Machine-learning estimates, not calculations

film of δ-NbN(100) on tetragonal actinium oxychloride (001) | ML-predicted r2SCAN+rVV10 (remark: this method failed a lab check: work of separation) | work of separation: 0.64 J/m²
film of tetragonal molybdenum dioxide (100) on cubic sodium sulfide (110) | ML-predicted r2SCAN+rVV10 (remark: this method failed a lab check: work of separation) | work of separation: 0.57 J/m²
film of cubic rubidium fluoride (100) on orthorhombic perovskite sodium magnesium fluoride (101) | ML-predicted r2SCAN+rVV10 | work of separation: 1.12 J/m²
film of hexagonal NbAu$_{2}$(11-20) on L10 platinum manganese (001) | ML-predicted r2SCAN+rVV10 | work of separation: 3.82 J/m²
film of trigonal silver subfluoride (10-10) on anti-ThCr2Si2-type Gd$_{2}$BiO$_{2}$(001) | ML-predicted r2SCAN+rVV10 | work of separation: 3.23 J/m²
film of hexagonal lanthanum(0001) on hexagonal Zr$_{3}$Al$_{3}$C$_{5}$(0001) | ML-predicted r2SCAN+rVV10 | work of separation: 2.18 J/m²
film of AlB2-type ytterbium disilicide (10-11) on orthorhombic YGe$_{3}$(001) | ML-predicted r2SCAN+rVV10 | work of separation: 1.53 J/m²
film of tetragonal CoPt(001) on tetragonal tin(IV) fluoride (001) | ML-predicted r2SCAN+rVV10 (remark: this method failed a lab check: work of separation) | work of separation: 1.03 J/m²
I41/amd ThCl4(001) on P4/nmm BaHCl(001) | ML-predicted r2SCAN+rVV10 | work of separation: 0.3 J/m²
film of tetragonal tantalum dioxide (100) on cubic PtAl(100) | ML-predicted r2SCAN+rVV10 | work of separation: 1.59 J/m²
film of cubic cadmium telluride (110) on trigonal cadmium metaarsenate (10-10) | ML-predicted r2SCAN+rVV10 | work of separation: 0.54 J/m²
P63/mmc Tm(0001) on P-3m1 La2O3(01-11) | ML-predicted r2SCAN+rVV10 (remark: this method failed a lab check: work of separation) | work of separation: 1.74 J/m²
Fm-3m Co2MnAl(110) on R-3m PdCoO2(01-12) | ML-predicted r2SCAN+rVV10 | work of separation: 2.98 J/m²
Pm-3m YAg(110) on Pnma NiSi(111) | ML-predicted r2SCAN+rVV10 | work of separation: 2.89 J/m²
P-3m1 HfTe2(0001) on C2/m Nb2Se(001) | ML-predicted r2SCAN+rVV10 | work of separation: 0.56 J/m²
titanium dioxide (101) (anatase type)/thallium(0001) interface | ML-predicted r2SCAN+rVV10 (remark: this method failed a lab check: a work of adhesion's change between two substrates) | work of separation: 0.5 J/m²
film of fluorite-type nickel disilicide (111) on bcc sodium(111) | ML-predicted r2SCAN+rVV10 | work of separation: 1.39 J/m²
film of cubic MgAu(111) on tetragonal tin dioxide (110) | ML-predicted r2SCAN+rVV10 (remark: this method failed a lab check: work of separation) | work of separation: 1.83 J/m²
film of fcc nickel(111) on fcc cobalt(110) | ML-predicted r2SCAN+rVV10 | work of separation: 3.88 J/m²
film of hexagonal hafnium(0001) on hexagonal SrIn$_{2}$P$_{2}$(0001) | ML-predicted r2SCAN+rVV10 (remark: this method failed a lab check: work of separation) | work of separation: 2.56 J/m²
film of marcasite-type copper diselenide (001) on MAX-phase Ti$_{2}$GaN(0001) | ML-predicted r2SCAN+rVV10 | work of separation: 4.22 J/m²
film of orthorhombic dinickel germanide (001) on trigonal lanthanum oxide (0001) | ML-predicted r2SCAN+rVV10 (remark: this method failed a lab check: work of separation) | work of separation: 1.38 J/m²
P63/mmc TiSe(10-10) on Pmc21 AlInN2(110) [wurtzite (10-10)] | ML-predicted r2SCAN+rVV10 (remark: this method failed a lab check: work of separation) | work of separation: 1.57 J/m²
film of tetragonal Zr$_{3}$Te(100) on tetragonal zinc gallium selenide (100) | ML-predicted r2SCAN+rVV10 (remark: this method failed a lab check: work of separation) | work of separation: 2.25 J/m²